Formula & Symmetry & Method & Shear modulus G [GPa] \\
\hline
MnFeF$_5$ & P-1 & ML-r2SCAN+U & 27 \\
Sc$_8$RhCu$_2$ & C2/m & ML-r2SCAN & 37 \\